Q: What does ML-DFT (r2SCAN) give for the trigonal Mg3Nb6O11 (0001) surface [P-3m1] (from the bulk band edges)?
A: The valence band maximum below the vacuum level is 3.38 eV.

Task: estimate the ML-DFT (r2SCAN) result for the orthorhombic Tl3ThF7 (130) surface [Cmcm].
Answer: valence band maximum below the vacuum level 6.02 eV